# ML estimates for possibly hypothetical materials (not simulated directly)

[ML-PBE0] pyrochlore Pt2Y2O7 (remark: without LO-TO splitting): highest optical phonon frequency at Γ = 701 cm⁻¹
[ML-r2SCAN] AlBe4Ni (F-43m): Drude plasma frequency calculated with r2SCAN = 4.61 eV
[ML-r2SCAN+rVV10] trigonal praseodymium(III) oxide (0001)/copper (111) interface, fit 3 (remark: this method failed a lab check): ideal work of separation = 1.28 J m⁻²
[an ML model of a learned potential] amorphous Si17.3Ti16O66.7: ρ = 2.90 g/cm^3
[ML-r2SCAN] Ca3Au on ZnTe(110): areal energy density of the interface = -2.12 J m⁻²
[ML-r2SCAN] AgGa gate electrode on a-ZrO2 (remark: a learned potential made the glass): W_sep (unrelaxed) = 0.66 J m⁻²
[ML-r2SCAN] amorphous P16.4Al10.4Y6.7O66.6 (remark: a learned potential made the glass): predicted band gap including tail states = 4.72 eV
[ML-HSE06+SOC] Si1−xGex (x = 0.53125)/Al0.875Ga0.125As0.8125Sb0.1875 interface, (001) orientation, at the in-plane lattice constant of Si (remark: this method failed a lab check): valence band offset (first layer relative to the second layer) = 0.23 eV
[ML-r2SCAN+rVV10 with HSE06 band edges] zinc selenide (110)/RbHoSe2 (0001) heterostructure (remark: 4f levels left out): valence band offset (film relative to the substrate) = -2.55 eV
[ML-r2SCAN+rVV10] amorphous indium-germanium-selenium (12 at.% In, 47 at.% Ge and 41 at.% Se) (remark: a learned potential made the glass): tensile modulus = 42.0 GPa
[ML-r2SCAN+rVV10] strontium (10-10)/sodium chloride (110) interface, fit 3 (remark: this method failed a lab check): ideal work of separation = 0.40 J m⁻²
[ML-HSE06] In2ZnTe4 (I-4), (110) face, from the bulk band edges: ionisation energy = 5.80 eV
[ML-PBEsol] Mg13RuC14N28 (P-3m1), (0001) face: surface formation energy = 0.75 J m⁻²
[ML-HSE06] Tl3Al4Ta9Ba6Ge3O42 (P1): predicted band gap Eg = 3.75 eV
[ML-r2SCAN] amorphous SiO2–HfO2 dielectric stack incorporating a layer of Ge–Pa–O with cation fractions of 75% Ge and 25% Pa (remark: a learned potential made the glass; this method failed a lab check; the HfO2 is largely crystalline): Vth shift = -0.129 V
[ML-HSE06] In6RbSbAs4Te2 (P-4m2): predicted band gap Eg = 0.49 eV